crystal  symmetry  functional  remark  result
Au5BaSi3  Cmcm, No. 63  ML-r²SCAN  -  absorptive part of the interband relative permittivity at 5 eV 6.02
Hf-terminated orthorhombic perovskite-structured SrHfO3(101) with a Mg(0001) overlayer  -  ML-r2SCAN+rVV10  this method failed a lab check  work of adhesion W_ad (at most 2γ_metal) 0.94 J m⁻²